Estimated by a model fitted to DFT

Calculations on P63/mmc Hf(10-10) deposited on Im-3m W(100) with ML-predicted r2SCAN+rVV10 yield a work of separation of 5.82 J m-2.
With ML-predicted r2SCAN+rVV10, we obtain for P63/mmc Ru2B3(10-12) deposited on P-6m2 TaN(10-11) a work of separation of 4.48 J m-2.